| Crystal | Space group | Case | Functional | Frequency below which phonons contribute 50% of κL [cm^-1] |
|---|---|---|---|---|
| RaCuS2O6 | C2/c | T/K = 300 | ML-r2SCAN | 39.7 |
| ordered Ba0.75Ca0.25In2Te4 | I-4 | T/K = 300 | ML-r2SCAN+rVV10 | 18.0 |